A fitted model's guesses for real and hypothetical materials:

amorphous Mg54Hf22S13Ta11 oxide / ML-DFT (r2SCAN) (remark: a learned potential made the glass) / formation energy -2.98 eV/atom
amorphous Ge12As29Te34Se25 / ML-r²SCAN+D3 (remark: a learned potential made the glass) / formation energy 0.03 eV/atom
amorphous Sb13Ga14Se62S11 / ML-r²SCAN+D3 (remark: a learned potential made the glass) / formation energy -0.22 eV/atom
amorphous Ta4Ge39Sb17Te33S7 / ML-r²SCAN+D3 (remark: a learned potential made the glass) / formation energy -0.01 eV/atom
amorphous (TiO2)0.613(Ta2O5)0.227(SiO2)0.086(HfO2)0.074 / ML-DFT (r2SCAN) (remark: a learned potential made the glass) / formation energy -2.82 eV/atom
amorphous As44Ga18Sb31Se7 / ML-r²SCAN+D3 (remark: a learned potential made the glass) / formation energy -0.14 eV/atom
amorphous Al0.8Sc0.2O1.054N0.297 / ML-DFT (r2SCAN) (remark: a learned potential made the glass) / formation energy -2.75 eV/atom
amorphous Si0.65Al0.35O1.64N0.123 / ML-DFT (r2SCAN) (remark: a learned potential made the glass) / formation energy -2.80 eV/atom
amorphous Si0.73Al0.22Ti0.05O1.569N0.214 / ML-DFT (r2SCAN) (remark: a learned potential made the glass) / formation energy -2.69 eV/atom
amorphous Al74As26 oxide / ML-DFT (r2SCAN) (remark: a learned potential made the glass) / formation energy -2.81 eV/atom
amorphous (SiO2)0.742(La2O3)0.22(Al2O3)0.038 / ML-DFT (r2SCAN) (remark: a learned potential made the glass) / formation energy -3.24 eV/atom
amorphous Ge0.35Si0.34Sr0.31O0.953N0.491 / ML-DFT (r2SCAN) (remark: a learned potential made the glass) / formation energy -2.15 eV/atom
amorphous Si46Ta29La25 oxide / ML-DFT (r2SCAN) (remark: a learned potential made the glass) / formation energy -3.14 eV/atom
amorphous Si0.61Al0.29Ca0.1O0.99N0.51 / ML-DFT (r2SCAN) (remark: a learned potential made the glass) / formation energy -2.33 eV/atom
amorphous Ta0.53Si0.27La0.2O1.826N0.226 / ML-DFT (r2SCAN) (remark: a learned potential made the glass) / formation energy -2.89 eV/atom
amorphous (La2O3)0.363(SiO2)0.519(Al2O3)0.119 / ML-DFT (r2SCAN) (remark: a learned potential made the glass) / formation energy -3.40 eV/atom
amorphous (SiO2)0.497(MgO)0.347(Ta2O5)0.156 / ML-DFT (r2SCAN) (remark: a learned potential made the glass) / formation energy -2.94 eV/atom
a-SiO2–TiO2–Al2O3 (83.3 mol% SiO2, 12.5 mol% TiO2, 4.2 mol% Al2O3) / ML-DFT (r2SCAN) (remark: a learned potential made the glass) / formation energy -2.95 eV/atom
amorphous Ge17Si12Te44S27 / ML-r²SCAN+D3 (remark: a learned potential made the glass) / formation energy -0.18 eV/atom
amorphous (TiO2)0.667(Al2O3)0.293(Y2O3)0.04 / ML-DFT (r2SCAN) (remark: a learned potential made the glass) / formation energy -3.04 eV/atom
amorphous (SiO2)0.802(Sc2O3)0.132(Y2O3)0.066 / ML-DFT (r2SCAN) (remark: a learned potential made the glass) / formation energy -3.16 eV/atom
amorphous Si49Mg37Ta14 oxide / ML-DFT (r2SCAN) (remark: a learned potential made the glass) / formation energy -2.93 eV/atom
amorphous As39Si19Se27S15 / ML-r²SCAN+D3 (remark: a learned potential made the glass) / formation energy -0.19 eV/atom
amorphous Si0.53La0.47O0.883N0.588 / ML-DFT (r2SCAN) (remark: a learned potential made the glass) / formation energy -2.54 eV/atom
amorphous Sb21Ge19As14Te28Se18 / ML-r²SCAN+D3 (remark: a learned potential made the glass) / formation energy 0.00 eV/atom
amorphous Si0.95Ti0.05O1.455N0.364 / ML-DFT (r2SCAN) (remark: a learned potential made the glass) / formation energy -2.47 eV/atom
amorphous Si87Sr13 oxide / ML-DFT (r2SCAN) (remark: a learned potential made the glass) / formation energy -2.97 eV/atom
amorphous Sn6As57Se17S20 / ML-r²SCAN+D3 (remark: a learned potential made the glass) / formation energy 0.01 eV/atom
amorphous Ge0.74Y0.15Ta0.11O1.697N0.189 / ML-DFT (r2SCAN) (remark: a learned potential made the glass) / formation energy -2.24 eV/atom
amorphous Si54La24Y15Ta7 oxide / ML-DFT (r2SCAN) (remark: a learned potential made the glass) / formation energy -3.27 eV/atom
amorphous (La2O3)0.46(Ga2O3)0.42(Y2O3)0.12 / ML-DFT (r2SCAN) (remark: a learned potential made the glass) / formation energy -3.03 eV/atom
amorphous (Al2O3)0.362(SiO2)0.425(La2O3)0.213 / ML-DFT (r2SCAN) (remark: a learned potential made the glass) / formation energy -3.27 eV/atom